Approximate values: calculated results with some random noise added.

Method: approximate r2SCAN+rVV10 with HSE06 band edges; property: electron barrier from the lower sheet into the upper; structure: PtSe2 on SnS; value: about -0.90 eV.
The electron barrier from the lower sheet into the upper obtained with approximate r2SCAN+rVV10 with HSE06 band edges for Mo0.25W0.75Te2/In2Se3-oct bilayer (remark: unreliable, as it has next to no gap) is 1.69 eV.
For Mo0.25W0.75Te2 on PtTeSe, approximate r2SCAN+rVV10 with HSE06 band edges gives the electron barrier from the lower sheet into the upper as about 0.5 eV.
When MoSi2N4/PtTe2 bilayer is treated with approximate r2SCAN+rVV10 with HSE06 band edges, the electron barrier from the lower sheet into the upper is about 0.3 eV.
For a system consisting of SnS2/BiTeBr bilayer, the approximate r2SCAN+rVV10 with HSE06 band edges electron barrier from the lower sheet into the upper is 0.6 eV.
For HfSe2/SnS bilayer, the electron barrier from the lower sheet into the upper expected from approximate r2SCAN+rVV10 with HSE06 band edges is about -1.53 eV.
We consider MoSe2/HfNCl bilayer, for which the approximate r2SCAN+rVV10 with HSE06 band edges electron barrier from the lower sheet into the upper is about 0.0 eV.
Result for PbI2/PtO2 bilayer, approximate r2SCAN+rVV10 with HSE06 band edges level, electron barrier from the lower sheet into the upper: 0.60 eV.
